# Machine-learning estimates for real and hypothetical materials (not simulated directly)

1. La7Sm3Ta6Te2O36 [P-1]: ML-DFT-r2SCAN ΔEf -3.2 eV/atom
2. Ca2Se3O8 [C2/c]: ML-DFT-r2SCAN high-frequency dielectric constant ε∞ 3.1
3. film of Al(111) on MgCO3(10−14) (calcite structure): ML-r2SCAN+rVV10 with HSE06 band edges ΦBn 2.1 eV
4. PaLa3O7 [Cmcm], lanthanum vacancy (V_La) diffusion, ion charge: 3, path: the easiest: ML-r2SCAN on a learned potential's paths barrier height for migration 2.0 eV